# Neural-network predictions for real and hypothetical materials (not simulated directly)

ML-r2SCAN+rVV10 with HSE06 band edges predicts that the V(110)/SiO2(0001) (quartz type) interface has an E_c − E_F at the interface of 2.17 eV. ML-r2SCAN+U+rVV10 gives Rb7Mn4Pb3I3F18 (space group P-1) a predicted energy band gap of 3.35 eV. ML-r2SCAN+rVV10 with HSE06 band edges gives monolayer MoS2 on TiN(100) (remark: this method failed a lab check) an E_c − E_F at the interface of 0.13 eV. ML-r2SCAN+rVV10 with HSE06 band edges predicts that AgBr(110) on top of La2O2Te(102) has a valence-band offset (AgBr minus La2O2Te) of -1.20 eV. ML-DFT (r2SCAN) gives WIr on AlGaAs2(001) an interfacial energy σ of 1.30 J m-2. ML-DFT (r2SCAN) gives Fe2RuIn intermetallic (space group Pmma) an unscreened plasma frequency of 4.01 eV. ML-DFT (r2SCAN) predicts that cesium mercury aluminum sulfide (CsHg2AlS4) (space group P3_121) (temperature: 300) has a κ_L (avg., isotopically pure, 300 K, r2SCAN-BTE) of 0.55 W m⁻¹ K⁻¹. ML-hybrid DFT (HSE06) predicts that Li2Ta2Be9As3N7 (space group P-1) has a high-frequency relative permittivity of 7.47.